These calculated values have been blurred a little, so none is exact.

The approximate HSE06 + SOC data give the conduction band offset (Zn0.25Mg0.75S relative to AlAs) for AlAs/Zn0.25Mg0.75S on GaAs(110) (remark: this method failed a lab check: barrier for electrons) as -0.05 eV.
For hafnium-vacancy-assisted migration of hafnium-site lanthanum in orthorhombic HfO2 (hafnia) (Pca21, polar orthorhombic, net charge -5) (remark: The r2SCAN search in 96 sites also met a path whose top is at only about 2.7 eV), we find the approximate HSE06 migration energy in the (0 1 0) plane to be about 3.78 eV.
Next is the interface of Si0.5Ge0.5 grown on (001) germanium (remark: the alloy is an ordered stand-in), where approximate r2SCAN puts the conduction band offset (Si0.5Ge0.5 relative to Ge) at about -0.3 eV.
The table lists the approximate r2SCAN impurity energy at the interface relative to the Si interior for substitutional As on Ge or Si sites at the Si0.5Ge0.5/Si(110) interface (at a coverage of 0.6 × 10¹⁴ atoms cm⁻²) (remark: the alloy is an ordered stand-in) as about 0.0 eV.
For the migration energy in the (0 0 1) plane for interstitial vanadium diffusion in hexagonal MoS2 (molybdenum disulphide) (P63/mmc, bulk 2H, doubly positive, unpaired electrons: 3) (remark: r2SCAN's barrier changed by -0.14 eV from the smaller supercell to the larger, so it may not be converged in the cell's size), the approximate HSE06 value is about 1.39 eV.
The approximate HSE06 value of the pairing energy (energy released on pairing) for Fermi level in the middle of the gap for a pair made of bismuth at a substitutional site and sulfur at a substitutional site (Bi_Si–S_Si) in diamond cubic silicon (Fd-3m) is 1.28 eV.
In the case of Si on As's site next to a vacancy of B in cubic BAs (F-43m), the pairing energy (energy released on pairing) for neutral defects from approximate HSE06 is about 0.89 eV.
This section concerns Sb replacing Si at site 1, coordinated by 4 Ti and 3 Ge, in the amorphous layer of an a-Ti0.62(Si,Ge)0.38/Si0.5Ge0.5 contact (sample 3), whose n-SBH change in approximate HSE06 (VASP, unrelaxed, k points: 2, spin orbit: False) is -0.03 eV.
